Surrogate-model predictions

sinoite (Si2N2O), 1NN complex of Al at a site normally held by Si with Sr at a site normally held by Si / estimated HSE06 (remark: shallow levels aren't counted) / transition level for 0/-1 relative to the VBM 1.39 eV
HfO2 (space group Pca21), nearest-neighbour configuration of a single Na interstitial and P at a site normally held by Hf / ML-estimated HSE06 (remark: shallow levels aren't counted) / position of the 0/-2 level above the VBM 4.82 eV
rutile SnO2, substitutional Ca on the Sn site immediately neighbouring a single C interstitial / ML-predicted HSE06 (remark: shallow levels aren't counted) / +3/+2 thermodynamic level (from VBM) 0.11 eV
InGaZnO4 (space group P2/m), Be_Ga-Na_Zn pair, an ordered alloy / estimated HSE06 (remark: shallow levels aren't counted) / -1/-2 level relative to the VBM 1.4 eV